# Learned estimates of DFT results for possibly hypothetical materials (not calculations)

ML-r2SCAN run on Y₉V₄Si₂Ir₃ (space group #197) finished: B_0 = 83 GPa
ML-r2SCAN with hybrid band edges run on amorphous Si1O0.44N1.04 on monolayer WSe2 (remark: a learned potential made the glass; this method failed a lab check) finished: conduction band lineup (Si₁O₀.₄₄N₁.₀₄ measured from WSe₂) = 1.6 eV
ML-r2SCAN run on MoRh5Pt2 (space group Pbam) finished: G-modulus = 140 GPa
ML-r2SCAN on a learned potential's paths run on PdC₂ (space group #194), carbon vacancy (V_{C}) diffusion, path: the easiest finished: diffusion barrier = 1.3 eV
ML-r2SCAN run on CaGeSb (space group #129) finished: mean linear CTE at 300 K = 18 ppm/K
ML-HSE06+SOC run on In0.3125Ga0.6875Sb/In0.625Al0.25Ga0.125As0.5625Sb0.4375 on GaSb(001) (remark: this method failed a lab check) finished: valence band lineup (In₀.₃₁₂₅Ga₀.₆₈₇₅Sb measured from In₀.₆₂₅Al₀.₂₅Ga₀.₁₂₅As₀.₅₆₂₅Sb₀.₄₃₇₅) = 0.5 eV
ML-r2SCAN run on Y₅S₆ (space group #12), Y–S exchange defect, charge: 0 finished: formation energy of a pair of neighbouring anti-site defects = 8.1 eV
ML-BEEF-vdW, on RPBE's structures run on Ti₆Ge₂N₉ (space group #164), (112̄2) surface finished: E_ads(N) from BEEF-vdW = 0.4 eV
ML-r2SCAN+rVV10 run on BiSI (space group #156) finished: effective mass (holes) = 1.1 m_e
ML-r2SCAN+rVV10 run on amorphous 40.7SiO₂-39.5SnO₂-19.8In₂O₃ (mol%) (remark: a learned potential made the glass) finished: energy of formation = -2.2 eV per atom
ML-r2SCAN run on KSb₄F₁₃ (space group #82), (121) surface finished: E_vac − E_VBM = 7.7 eV
ML-r2SCAN with HSE06 band edges run on Ca₄P₆O₁₉ (space group #2), Caᵢ defect, growth conditions giving the lowest defect formation energy (remark: further charges may be stable) finished: defect formation energy E^f for a mid-gap Fermi level = 3.2 eV
ML-r2SCAN run on Zr₄GaN₂Sb (space group #187) finished: heat of formation = -1.2 eV per atom
ML-r2SCAN run on Si₁₁As₄ (space group #115) finished: B_0 = 76 GPa
ML-r2SCAN with HSE06 band edges run on V₃Pt/4H-SiC(0001) Schottky contact (remark: this method failed a lab check) finished: Schottky barrier height for electrons = 1.1 eV
ML-r2SCAN run on YMg₄Ti₂Zn₂ (space group #70) finished: G-modulus = 34 GPa